About these data: all values are estimated by a machine-learned model of the named method and are neither calculated nor measured. Some random noise has been added.

The interfacial segregation energy (energy at the preferred interface site, taking the semiconductor interior as zero) that ML-estimated r2SCAN meta-GGA assigns to a single Zr interstitial in the interfacial region of amorphous Sn0.6Zn0.4O1.6/Si(100) (remark: an idealized interface; a learned potential made the glass) is about -3.19 eV.
For the bulk-to-interface segregation energy for one S atom in place of a host Si atom at the plane of contact between ZrVSi and SiGe(100) (remark: an idealized interface), the ML-estimated r2SCAN meta-GGA value is -3.0 eV.
For an interface holding an amount of Cl equivalent to 1/4 ML between Mo(110) and B-terminated TiB2(0001) (remark: not checked against measurements), we find the ML-estimated r2SCAN meta-GGA work of separation (relaxed separated slabs minus the joined interface, per unit area, with the impurity on its preferred side) to be about 1.0 J m-2.
For a system consisting of Ta(110) bonded to LiYF4(101) with 2.2 atoms of O per square nanometre in between (remark: not checked against measurements), the ML-estimated r2SCAN meta-GGA work of adhesion (energy per area to part the interface into relaxed surfaces, leaving the impurity where the energy is lower) is 0.5 J m-2.
ML-estimated r2SCAN meta-GGA puts the segregation energy (best interface site versus semiconductor bulk, negative values favour pile-up) for Al at an interstitial site located at the Si(100)/Mo boundary (remark: an idealized interface) at -1.7 eV.
According to ML-estimated HSE06 hybrid DFT, the E_bind for neutral defects (> 0 is attractive) for Zn on Ge's site next to interstitial Ag in zinc-blende SiGe (F-43m, an ordered alloy) equals 1.6 eV.
For reference, the ML-estimated HSE06 hybrid DFT pair binding energy for neutral defects (> 0 is attractive) for a barium-on-zinc substitution adjacent to an oxygen-on-sulfur substitution in cubic zinc monosulfide is 1.46 eV.
Next is CuAu(101) bonded to LiF(001) with Mn at 0.83 monolayer coverage in between (remark: this method failed a lab check: a work of adhesion's change between two substrates), where ML-estimated r2SCAN+rVV10 puts the film-substrate work of separation (including relaxation, with the impurity remaining on the surface where it is more stable) at 1.02 J m-2.
We consider Cu(111)/B-terminated NbB2(0001) with H impurities at 1.1e15 cm⁻² between film and substrate (remark: not checked against measurements), for which the ML-estimated r2SCAN meta-GGA relaxed work of separation is 0.86 J m-2.
ML-estimated r2SCAN meta-GGA puts the relaxed work of separation (cost per unit area of detaching the film, with the impurity on the more favourable face) for Cd(0001) on B-terminated AlB2(0001) with 3.7e14 atoms/cm² of O trapped beneath the film (remark: not checked against measurements) at about 0.8 J m-2.
The entry for the In-on-Si substitution at the Yb/Si(110) interface (remark: an idealized interface) records the ML-estimated r2SCAN meta-GGA dopant segregation energy (positive if the dopant prefers the semiconductor interior to every interface site) as -1.0 eV.
The ML-estimated r2SCAN meta-GGA prediction for the bulk-to-interface transfer energy (dopant energy at the best interface site minus that in the semiconductor) of an interface between Pd2Ge and Si(111) containing Se on a host lattice site (remark: an idealized interface) is -1.8 eV.
ML-estimated r2SCAN meta-GGA | the C-on-Si substitution at the boundary between Si(111) and a film of IrO2 (rutile type) (remark: an idealized interface) | segregation energy (minimum dopant energy over interface sites minus its energy within the semiconductor) | -2.0 eV
Entry for a dopant-vacancy complex of composition BeZn2V in silicon (remark: all defects neutral): ML-estimated HSE06 hybrid DFT cumulative binding energy = about 5.4 eV.
Evaluating the binding energy of the added interstitial for a complex of one vacancy and two Be on adjoining lattice sites in Si-I with Nb at an interstitial site attached (remark: all defects neutral) with ML-estimated HSE06 hybrid DFT gives 2.1 eV.
Going by ML-estimated r2SCAN+rVV10, the relaxed film-substrate work of separation for corundum-type In2O3(11-20) coated with Co(0001), with O at a coverage of 2/3 ML at the boundary (remark: this method failed a lab check: a work of adhesion's change between two substrates) should be 0.5 J m-2.
The ML-estimated HSE06 hybrid DFT E<sub>b</sub> for neutral pair from neutral constituents (positive = bound) for the complex formed by a Zn substitutional and an Ag substitutional in α-Ge is 0.6 eV.
